Estimates for ideal, clean interfaces

According to ML-r2SCAN+rVV10, NbN(100) (Fm-3m)/PbSe(100) (Fm-3m) (remark: this method failed a lab check: work of separation) has an interfacial work of separation of 1.1 J m⁻². At the ML-r2SCAN+rVV10 level, P42/mnm TiO2(100) on F-43m YNiSb(100) shows an interfacial work of separation of 1.5 J m⁻². At the ML-r2SCAN+rVV10 level, PtS(112) (P4$_2$/mmc)/TeO$_3$(01-12) (R-3c) shows an interfacial work of separation of 1.9 J m⁻². According to ML-r2SCAN+rVV10, ThTe(110) (Pm-3m)/Ir$_2$Si(100) (Pnma) has an interfacial work of separation of 3.9 J m⁻². According to ML-r2SCAN+rVV10, LaS(100) (Fm-3m)/Cs$_2$HgO$_2$(101) (I4/mmm) (remark: this method failed a lab check: work of separation) has an interfacial work of separation of 0.8 J m⁻². According to ML-r2SCAN+rVV10, NiAs(10-11) (P6$_3$/mmc)/NbB$_2$(0001) (P6/mmm) has an interfacial work of separation of 4.3 J m⁻². According to ML-r2SCAN+rVV10, Nb$_{21}$S$_8$(100) (I4/m)/TaAs$_2$(10-1) (C2/m) has an interfacial work of separation of 2.5 J m⁻². At the ML-r2SCAN+rVV10 level, SiGe(110) (F-43m)/ZrSe$_3$(001) (P2$_1$/m) shows an interfacial work of separation of 0.5 J m⁻². According to ML-r2SCAN+rVV10, SrHg(100) (Pm-3m)/FeSi(100) (P2$_1$3) (remark: this method failed a lab check: work of separation) has an interfacial work of separation of 2.1 J m⁻². According to ML-r2SCAN+rVV10, P63mc Ru7B3(10-10) on P6422 TaSi2(10-11) has an interfacial work of separation of 4.8 J m⁻². At the ML-r2SCAN+rVV10 level, LaBi(100) (Fm-3m)/SrSi$_6$N$_8$(110) (Imm2) (remark: this method failed a lab check: work of separation) shows an interfacial work of separation of 1.9 J m⁻². At the ML-r2SCAN+rVV10 level, ZnWO$_4$(010) (P2/c)/MgO(100) (Fm-3m) shows an interfacial work of separation of 0.6 J m⁻². At the ML-r2SCAN+rVV10 level, AlF$_3$(01-12) (R-3c)/Ba$_3$GeO(010) (Pnma) shows an interfacial work of separation of 1.1 J m⁻². According to ML-r2SCAN+rVV10, LaPd$_3$(100) (Pm-3m)/PbZrO$_3$(001) (Pbam) (remark: this method failed a lab check: work of separation) has an interfacial work of separation of 2.4 J m⁻². According to ML-r2SCAN+rVV10, HoHg(110) (Pm-3m)/AlGaN$_2$(010) (Pmc2$_1$) [wurtzite (10-10)] (remark: this method failed a lab check: work of separation) has an interfacial work of separation of 2.6 J m⁻². At the ML-r2SCAN+rVV10 level, MoSi$_2$(101) (I4/mmm)/Ga(100) (Cmce) shows an interfacial work of separation of 2.1 J m⁻². At the ML-r2SCAN+rVV10 level, NbPd$_3$(101) (I4/mmm)/Ta$_4$N$_5$(100) (I4/m) shows an interfacial work of separation of 3.9 J m⁻². According to ML-r2SCAN+rVV10, TiN(100) (Fm-3m)/LiZnP(110) (F-43m) (remark: this method failed a lab check: work of separation) has an interfacial work of separation of 0.9 J m⁻². According to ML-r2SCAN+rVV10, NdZn(110) (Pm-3m)/KI(100) (Fm-3m) (remark: this method failed a lab check: work of separation) has an interfacial work of separation of 0.4 J m⁻². At the ML-r2SCAN+rVV10 level, InTe(110) (Fm-3m)/TiSi(110) (Pnma) shows an interfacial work of separation of 1.2 J m⁻². At the ML-r2SCAN+rVV10 level, CoSi(100) (P2$_1$3)/PtGeSe(010) (Pca2$_1$) (remark: this method failed a lab check: work of separation) shows an interfacial work of separation of 1.8 J m⁻². At the ML-r2SCAN+rVV10 level, Cr$_5$B$_3$(001) (I4/mcm)/Zr$_3$Te(110) (I-4) shows an interfacial work of separation of 4.9 J m⁻². At the ML-r2SCAN+rVV10 level, Al(100) (Fm-3m)/Ga$_2$Se$_3$(010) (Cc) (remark: this method failed a lab check: work of separation) shows an interfacial work of separation of 0.8 J m⁻². At the ML-r2SCAN+rVV10 level, Sr$_3$SnO(110) (Pm-3m)/CoSi(100) (P2$_1$3) shows an interfacial work of separation of 1.5 J m⁻². At the ML-r2SCAN+rVV10 level, VFeSb(110) (F-43m)/LaCuOSe(102) (P4/nmm) shows an interfacial work of separation of 1.5 J m⁻². At the ML-r2SCAN+rVV10 level, Nb$_3$B$_4$(001) (Immm)/Xe(111) (Fm-3m) (remark: this method failed a lab check: work of separation) shows an interfacial work of separation of 0.3 J m⁻². At the ML-r2SCAN+rVV10 level, Fm-3m Co2FeAl(111) on Fm-3m LaMg3(111) shows an interfacial work of separation of 3.2 J m⁻². According to ML-r2SCAN+rVV10, Hf$_3$Al$_3$C$_5$(0001) (P6$_3$/mmc)/GeTe(110) (Fm-3m) (remark: this method failed a lab check: work of separation) has an interfacial work of separation of 1.9 J m⁻². According to ML-r2SCAN+rVV10, MgAg(110) (Pm-3m)/CuS$_2$(110) (Pa-3) has an interfacial work of separation of 1.9 J m⁻². According to ML-r2SCAN+rVV10, the Tl(0001)/SiO$_2$(100) (rutile structure) interface (remark: this method failed a lab check: a work of adhesion's change between two substrates) has an interfacial work of separation of 0.5 J m⁻². At the ML-r2SCAN+rVV10 level, TaNi$_2$(001) (I4/mmm)/Mo$_3$Ge(100) (Pm-3n) shows an interfacial work of separation of 4.7 J m⁻². At the ML-r2SCAN+rVV10 level, NdTe(100) (Fm-3m)/CdAs$_2$O$_6$(10-12) (P-31m) (remark: this method failed a lab check: work of separation) shows an interfacial work of separation of 2.1 J m⁻².